{"compound": "MnIn2CrO6", "space_group": "P1", "method": "ML-r2SCAN+U+rVV10", "bulk modulus [GPa]": 191}
{"compound": "monoclinic CrCuAgF6", "space_group": "C2/c", "method": "ML-r2SCAN+U+rVV10", "bulk modulus [GPa]": 54}
{"compound": "trigonal RuCd9Sr4Rb3Br30", "space_group": "P3m1", "method": "ML-r2SCAN+rVV10", "bulk modulus [GPa]": 21.8}
{"compound": "monoclinic Cd9Ca4F26", "space_group": "P2_1", "method": "ML-r2SCAN", "bulk modulus [GPa]": 86}
{"compound": "HfPdGa2", "space_group": "Pnma", "method": "ML-r2SCAN", "bulk modulus [GPa]": 147}
{"compound": "tetragonal BiRh2Sc2", "space_group": "P4/mbm", "method": "ML-r2SCAN", "bulk modulus [GPa]": 119}
{"compound": "KY2CuS4", "space_group": "Cmcm", "method": "ML-r2SCAN", "bulk modulus [GPa]": 60}
{"compound": "tetragonal BeCd4S5", "space_group": "I-4", "method": "ML-r2SCAN+rVV10", "bulk modulus [GPa]": 69}